Calculated results with some random noise added

- 4H-SiC, Mg atom occupying a Si site paired with P on the Si site: approximate HSE06 complex binding energy for total charge 0 0.48 eV
- β-Ga2O3, complex of a Cl atom occupying an O site and Li at a Ga site: approximate HSE06 ε(0/-1) above the valence band maximum 1.86 eV
- GeO2 (P42/mnm), Mn on interstitial sites [+3], rutile, unpaired electrons: 4: approximate r2SCAN migration energy (along [0 0 1]) 0.8 eV
- rutile SnO2, Zn_Sn substitution: approximate HSE06 0/-1 level relative to the VBM 1.5 eV
- TiO2, H in interstitial configuration in charge state +1, anatase: approximate r2SCAN migration barrier (within the (0 0 1) plane) 0.57 eV
- BeO, interstitial In atom with charge +3, wurtzite: approximate r2SCAN (remark: In r2SCAN a form with the displaced host atom further from the guest, or the host further rearranged, lies up to 0.2 eV below the lowest compact form) energy barrier for diffusion (excluding formation) (within the (0 0 1) plane) 1.87 eV
- wurtzite GaN, Ca substituting for Ga with the F-on-N substitution as its nearest neighbour: approximate HSE06 binding energy, neutral complex from neutral partners 3.42 eV
- cubic GaAs, Si on Ga's site next to interstitial H: approximate HSE06 +2/0 charge-state transition energy above the VBM 0.19 eV
- monoclinic ZrO2, Nb in place of one Zr atom next to Si replacing a Zr atom: approximate HSE06 defect-pair binding energy for Nb_Zr(+1) + Si_Zr(+1) → Nb_Zr–Si_Zr(+2) 0.19 eV
- diamond cubic Si, nearest-neighbour pair of O at an interstitial site and the H_i defect: approximate HSE06 +1/-1 ionization level above the VBM 0.56 eV
- zinc-blende SiGe (F-43m), nearest-neighbour pair of B on the Ge sublattice and the F interstitial, an ordered alloy: approximate HSE06 (remark: B_Ge–F_i(0) can rearrange into a lower defect; B_Ge–F_i can rearrange into a lower defect) thermodynamic 0/-2 level above the valence band 1.17 eV
- monoclinic HfO2, first-neighbour pair formed by Zr on the Hf sublattice and a vacancy on the O sublattice: approximate HSE06 location of ε(+2/+1) above the valence band edge 3.65 eV